Output of a DFT surrogate (not calculations).

BaPdPtIn$_2$ (#129), neutral V$_{Pt}$ center, Pt-rich; ML-r2SCAN; formation energy 1.53 eV
NiFe$_3$Ru$_4$(BO$_3$)$_8$ (#2), neutral V$_{O}$ center, O-rich; ML-r2SCAN; formation energy 4.31 eV
CaAu$_2$ (#191), neutral V$_{Ca}$ center, Ca-rich; ML-r2SCAN; formation energy 3.13 eV
ZnTl$_2$S$_4$ (#227), neutral V$_{S}$ center, S-rich; ML-r²SCAN+rVV10; formation energy 1.13 eV
AlFe$_8$Ni$_9$Ge$_2$ (#71), neutral V$_{Ni}$ center, Ni-rich; ML-r2SCAN; formation energy 1.10 eV
RbBiCl$_4$ (#107), neutral V$_{Bi}$ center, Bi-rich; ML-r²SCAN+rVV10; formation energy 5.46 eV
BaAl$_2$Ge$_2$ (#164), neutral V$_{Al}$ center, Al-rich; ML-r2SCAN; formation energy 2.12 eV
NiPS (#29), neutral V$_{S}$ center, S-rich; ML-r2SCAN; formation energy 1.72 eV
C$_{20}$H$_{24}$CrN$_{18}$Te$_8$ (#2), neutral V$_{Te}$ center, Te-rich; ML-r²SCAN+rVV10; formation energy 0.51 eV
Sc$_4$NiRh (#15), neutral V$_{Rh}$ center, Rh-rich; ML-r2SCAN; formation energy 2.99 eV
Ni$_7$LiSi$_8$ (#2), neutral V$_{Si}$ center, Si-rich; ML-r2SCAN; formation energy 1.44 eV
VSe$_4$ (#15), neutral v$_{V}$ center, V-rich; ML-r²SCAN+rVV10; formation energy 4.09 eV
Ag$_2$ZnSiSe$_4$ (#121), neutral V$_{Ag}$ center, Ag-rich; ML-r²SCAN+rVV10; formation energy 0.20 eV
Cu9Al3Si (P-43m), neutral Si vacancy, Si-rich; ML-r2SCAN; formation energy 0.82 eV
Cs$_2$Al$_2$O$_3$F$_2$ (#12), neutral V$_{Al}$ center, Al-rich; ML-r2SCAN; formation energy 12.42 eV
Ti$_2$MnB$_2$ (#127), neutral V$_{Ti}$ center, Ti-rich; ML-r2SCAN; formation energy 5.08 eV
Ba2ScSbO6 (I4/m), neutral O vacancy, O-rich; ML-r²SCAN+U; formation energy 4.76 eV
Sr2Pt7ZnP3 (I-4m2), neutral Zn vacancy, Zn-rich; ML-r2SCAN; formation energy 2.21 eV
CdAl$_2$Te$_4$ (#227), neutral V$_{Te}$ center, Te-rich; ML-r2SCAN; formation energy 2.36 eV
K3In(PO4)2 (C2/m), neutral K vacancy, K-rich; ML-r2SCAN; formation energy 5.05 eV
Sc$_9$Pt$_{10}$ (#83), neutral V$_{Pt}$ center, Pt-rich; ML-r2SCAN; formation energy 1.74 eV
Ti$_4$Ca$_3$N (#221), neutral V$_{Ca}$ center, Ca-rich; ML-r2SCAN; formation energy 1.08 eV
Pb$_2$ZnSi$_2$O$_7$ (#15), neutral V$_{Pb}$ center, Pb-rich; ML-r²SCAN+U; formation energy 5.90 eV
Mg$_8$PdAu$_2$ (#71), neutral V$_{Pd}$ center, Pd-rich; ML-r2SCAN; formation energy 2.35 eV